Estimated by a model fitted to DFT

polar orthorhombic HfO2 (space group Pca21), tellurium on the oxygen site beside beryllium at a hafnium site / ML-HSE06 (remark: shallow levels aren't counted) / ε(+4/+2) − E_V: 1.5 eV
bixbyite Y2O3, interstitial Li atom as a nearest neighbour of a single Mn atom replacing Y / ML-estimated HSE06 (remark: shallow levels aren't counted) / +3/+2 thermodynamic level (from VBM): 0.33 eV
diamond cubic elemental silicon, iron in an interstitial position next to vanadium in an interstitial position / estimated HSE06 (remark: shallow levels aren't counted) / charge-state transition level (1+/0) referenced to the VBM: 0.89 eV
c-BAs, Si_B-K_i complex / ML-predicted HSE06 (remark: shallow levels aren't counted) / ε(+2/0) − E_V: 1.63 eV
β-Ga2O3, one S atom in place of a host O atom paired with an interstitial Cu atom at nearest-neighbour distance / ML-predicted HSE06 (remark: shallow levels aren't counted) / +1/-1 thermodynamic level (from VBM): 4.13 eV
2H-MoS2 (space group P63/mmc), zirconium replacing a molybdenum atom next to the molybdenum vacancy / surrogate HSE06 (remark: shallow levels aren't counted) / -1/-2 charge-state transition energy above the VBM: 0.32 eV
monoclinic ZrO2 (space group P21/c), interstitial C and Sn at a site normally held by Zr side by side / estimated HSE06 (remark: shallow levels aren't counted) / (-2/-4) level measured from the valence band maximum: 4.63 eV
zinc-blende GaAs, Ga vacancy with the Nb-on-Ga substitution as its nearest neighbour / estimated HSE06 (remark: shallow levels aren't counted) / energy of the 0/-1 transition above the valence band top: 0.25 eV
α-GaN, interstitial Ga immediately neighbouring substitutional Y on the Ga site / ML-estimated HSE06 (remark: shallow levels aren't counted) / transition level above valence band (+1/-1): 3.1 eV
α-quartz SiO2, complex of one S atom in place of a host O atom and a single C interstitial at nearest-neighbour separation / ML-predicted HSE06 (remark: shallow levels aren't counted) / transition level above valence band (+2/+1): 2.37 eV
wurtzite AlN (space group P63mc), Ca on the Al sublattice and the Mn interstitial side by side / ML-HSE06 (remark: shallow levels aren't counted) / position of the +1/0 level above the VBM: 2.68 eV
β-Si3N4, nearest-neighbour pair of a single Zr atom replacing Si and an interstitial H atom / ML-estimated HSE06 (remark: shallow levels aren't counted) / energy of the -1/-2 transition above the valence band top: 5.16 eV